Estimates for ideal, clean interfaces

With ML-estimated r²SCAN+rVV10, we obtain for Im-3m Mo(111) on an I4/mcm W2B(101) substrate an interfacial work of separation of 5.44 J m⁻².
With ML-estimated r²SCAN+rVV10, we obtain for P4/mmm TiAl(110) on I-43m Ca4Al6O13(100) (remark: this method failed a lab check: work of separation) an interfacial work of separation of 1.3 J m⁻².
With ML-estimated r²SCAN+rVV10, we obtain for P6422 TaSi2(10-11) on a R3m Sb2TeSe2(0001) substrate (remark: this method failed a lab check: work of separation) an interfacial work of separation of 1.15 J m⁻².
Calculations on R-3m Bi(0001) on a Pnma BaI2(001) substrate with ML-estimated r²SCAN+rVV10 (remark: this method failed a lab check: work of separation) yield an interfacial work of separation of 0.25 J m⁻².